formula, theory, spacing [Å]
Ta₂C(0001) (anti-CdI2 structure)/Cd(0001) interface, ML-r2SCAN+rVV10, 2.46
ZrO2-terminated BaZrO₃(001) (cubic perovskite structure)/Be(0001) interface, ML-r2SCAN+rVV10, 2.29
TaN-terminated TaN(11−21) (ε-TaN structure)/Pd(111) interface, ML-r2SCAN+rVV10, 2.05
Ta₃N₅(011) (pseudobrookite structure)/Nb(110) interface, ML-r2SCAN+rVV10, 1.00
Ta-terminated TaN(0001) (ε-TaN structure)/Pt(111) interface, ML-r2SCAN+rVV10, 2.06
MgF₂(101) (rutile structure)/NiAl(110) interface, ML-r2SCAN+rVV10, 2.18
CaWO₄(112) (scheelite structure)/TiN(001) interface, ML-r2SCAN+rVV10, 1.82
AlN(11−20) (wurtzite structure)/Ba(110) interface, ML-r2SCAN+rVV10, 2.42
Co(0001) on B-ended YB2(0001) (aluminium diboride structure), ML-r2SCAN+rVV10, 1.63
NiGe(011) (MnP structure)/Au(001) interface, ML-r2SCAN+rVV10, 1.72
N-terminated TaN(10−12) (tungsten carbide structure)/Mg(0001) interface, ML-r2SCAN+rVV10, 1.21
MoSi₂(001) (molybdenum disilicide structure)/Cd(0001) interface, ML-r2SCAN+rVV10, 2.45
OsO₂(101) (rutile structure)/Pt(111) interface, ML-r2SCAN+rVV10, 1.86
RuAl(110) on TiO2-ended SrTiO3(001) (cubic perovskite structure), ML-r2SCAN+rVV10, 1.92
Ga(010) on BaO-ended BaTiO3(001) (cubic perovskite structure), ML-r2SCAN+rVV10, 3.19
ZrO₂(111) (baddeleyite structure)/Al₃Sc(111) interface, ML-r2SCAN+rVV10, 1.56
Pd(001) on Al-ended Ti3AlC2(0001) (312 MAX structure), ML-r2SCAN+rVV10, 1.78
HfSiO₄(100) (zircon structure)/Al₃Sc(111) interface, ML-r2SCAN+rVV10, 1.87
HfSiO₄(100) (zircon structure)/Mo(110) interface, ML-r2SCAN+rVV10, 1.90
MoB(112) (α-MoB structure)/Ni(111) interface, ML-r2SCAN+rVV10, 1.58
Nb₂C(0001) (anti-CdI2 structure)/Ni(001) interface, ML-r2SCAN+rVV10, 2.08
Ir(001) on Mo2C(110) (ζ-Fe2N structure), ML-r2SCAN+rVV10, 1.72
Nb₂O₅(111) (B-type pentoxide structure)/Ag(111) interface, ML-r2SCAN+rVV10, 2.09
B-terminated Ta₂B(001) (CuAl2 structure)/Fe(110) interface, ML-r2SCAN+rVV10, 1.46
Fe(110) on BaWO4(001) (scheelite structure), ML-r2SCAN+rVV10, 1.58
Ta₂O₅(110) (B-type pentoxide structure)/K(110) interface, ML-r2SCAN+rVV10, 1.59
OsB₂(110) (ruthenium diboride structure)/W(110) interface, ML-r2SCAN+rVV10, 1.82
LiGaO₂(010) (β-NaFeO2 structure)/Nb(110) interface, ML-r2SCAN+rVV10, 1.60
Al₂O₃(100) (β-gallia structure)/Cu₃Au(111) interface, ML-r2SCAN+rVV10, 2.65
CaWO₄(001) (scheelite structure)/Bi(0001) interface, ML-r2SCAN+rVV10, 2.81
Re-terminated ReB₂(0001) (rhenium diboride structure)/Re(0001) interface, ML-r2SCAN+rVV10, 2.26
CuZn(110) on PtCoO2(11−20) (delafossite structure), ML-r2SCAN+rVV10, 1.87